These calculated values have been blurred a little, so none is exact

Calculations on a Si–Bi defect pair (Si_i–Bi_Si) in diamond cubic Si (#227) with approximate HSE yield a pair binding energy for Bi_Si• + Si_i× -> (Bi_Si-Si_i)• (energy cost of separating the pair) of 0.01 eV. Calculations on a vacancy–B defect pair (VN–BSi) in N2OSi2 (#36) with approximate HSE (remark: B_Si–v_N(+2) can rearrange into a lower defect; B_Si–v_N can rearrange into a lower defect; v_N can rearrange into a lower defect) yield a pair binding energy for B_Si• + V_N• -> (B_Si-V_N)•• (energy cost of separating the pair) of 4.08 eV. Calculations on a Si–Ca defect pair (SiGa–CaGa) in alpha-GaN with approximate HSE yield a pair binding energy for Ca_Ga× + Si_Ga• -> (Ca_Ga-Si_Ga)• (energy cost of separating the pair) of 0.31 eV. Calculations on a Mg–C defect pair (MgSi–CO) in α-quartz O2Si with approximate HSE yield a pair binding energy for C_O× + Mg_Si′ -> (C_O-Mg_Si)′ (energy cost of separating the pair) of 2 eV. With approximate HSE, we obtain for a Zr–B defect pair (ZrAl–BAl) in wurtzite AlN (#186) a (0/−1) CTL below the CBM of 0.6 eV. Calculations on a B–B defect pair (BGe–BGe) in zinc blende Si0.5Ge0.5 (#216) (ordered alloy structure) with approximate HSE yield a pair binding energy for neutral defects (energy cost of separating the pair) of -0.41 eV. Calculations on F on O's site next to La on Hf's site in monoclinic HfO2 (P21/c) with approximate HSE yield a (+1/0) CTL above the VBM of 0.64 eV. With approximate HSE, we obtain for a H–vacancy defect pair (H_i–V_O) in Cu2O (#224) a pair binding energy for neutral defects (energy cost of separating the pair) of 0.22 eV. Calculations on Al on Ga's site next to In on Ga's site in beta-Ga2O3 (C2/m) with approximate HSE yield a pair binding energy for neutral defects (energy cost of separating the pair) of -0.33 eV. With approximate HSE, we obtain for an Y–La defect pair (YZr–LaZr) in ordered Hf0.5Zr0.5O2 (#7) (ordered alloy structure) (remark: the host may rearrange around La_Zr–Y_Zr(+2); the host may rearrange around La_Zr–Y_Zr(+1)) a (+2/+1) CTL above the VBM of 0.61 eV. With approximate HSE, we obtain for a Si–B defect pair (SiHf–BSi) in zircon-type HfO4Si a pair binding energy for B_Si′ + Si_Hf× -> (B_Si-Si_Hf)′ (energy cost of separating the pair) of 1.44 eV. Calculations on interstitial Ti diffusion in GaP (#216) (zinc-blende, charge state +1, unpaired electrons: 3) with approximate r²SCAN yield a three-dimensional migration energy of 1.54 eV. Calculations on interstitial S diffusion in O3Y2 (#206) (bixbyite, charge state -2) with approximate HSE (remark: In r2SCAN a form with the displaced host atom further from the guest, or the host further rearranged, lies up to 1.1 eV below the lowest compact form) yield a three-dimensional migration energy of 1.8 eV. Calculations on Cl on C's site next to P on Si's site in 4H-SiC (P63mc) with approximate HSE (remark: Cl_C–P_Si(+4) may not be converged) yield a (+4/+3) CTL below the CBM of 2.8 eV. With approximate HSE, we obtain for an Y–N defect pair (YAl–NO) in sapphire (Al2O3) a (+1/0) CTL above the VBM of 1.53 eV. Calculations on Ga on Mg's site next to a vacancy of Mg in MgO (Fm-3m) with approximate HSE yield a pair binding energy for Ga_Mg• + V_Mg• -> (Ga_Mg-V_Mg)•• (energy cost of separating the pair) of -0.42 eV. With approximate HSE, we obtain for interstitial Cl diffusion in GeO2 (#152) (α-quartz, charge state +1) a migration barrier height along [0 0 1] of 0.72 eV. With approximate HSE, we obtain for a Be–Be defect pair (BeC–BeC) in cubic diamond (C) a pair binding energy for Be_C′ + Be_C′ -> (Be_C-Be_C)′′ (energy cost of separating the pair) of 2.65 eV. Calculations on interstitial K diffusion in AlLaO3 (#167) (rhombohedral, charge state +1) with approximate r²SCAN yield a three-dimensional migration energy of 1.22 eV. With approximate HSE, we obtain for a vacancy–Mg defect pair (VIn–MgIn) in zinc blende InP (#216) (remark: Mg_In–v_In(0) can rearrange into a lower defect; the host may rearrange around Mg_In–v_In(0); Mg_In–v_In can rearrange into a lower defect; v_In(0) can rearrange into a lower defect; the host may rearrange around v_In(0); v_In can rearrange into a lower defect) a pair binding energy for Mg_In′ + V_In× + h⁺ -> (Mg_In-V_In)× (energy cost of separating the pair) of 2.51 eV. With approximate HSE, we obtain for a vacancy–N defect pair (VO–NO) in A-type La2O3 (remark: a level of N_O–v_O may be missing) a (+2/+1) CTL above the VBM of 1.97 eV. Calculations on a Sn–Sn defect pair (SnGe–SnGe) in diamond-cubic Ge (#227) with approximate HSE yield a pair binding energy for Fermi level at the conduction band minimum (energy cost of separating the pair) of -0.39 eV. Calculations on N on O's site next to interstitial F in monoclinic ZrO2 (P21/c) with approximate HSE (remark: N_O–F_i(0) can rearrange into a lower defect; N_O–F_i can rearrange into a lower defect; F_i can rearrange into a lower defect) yield a pair binding energy for N_O• + F_i′ -> (N_O-F_i)× (energy cost of separating the pair) of 1.34 eV. Calculations on Si on As's site next to Si on As's site in zinc-blende GaAs (F-43m) with approximate HSE yield a (−1/−2) CTL below the CBM of 0.61 eV. With approximate HSE, we obtain for a vacancy–Cl defect pair (VTe–ClTe) in zinc blende TeZn (remark: the host may rearrange around Cl_Te–v_Te(+1)) a (+3/+1) CTL above the VBM of 0.46 eV. With approximate HSE, we obtain for a H–Mo defect pair (H_i–Mo_W) in 2H-S2W a pair binding energy for neutral defects (energy cost of separating the pair) of 0.56 eV. With approximate r²SCAN, we obtain for interstitial F diffusion in OZn (#186) (wurtzite, charge state -1) an Em in the (0 0 1) plane of 0.6 eV. With approximate HSE, we obtain for a H–vacancy defect pair (H_i–V_F) in CaF2 (#225) (remark: the atom fills the vacancy) a pair binding energy for V_F• + H_i′ -> (V_F-H_i)× (energy cost of separating the pair) of 2.52 eV.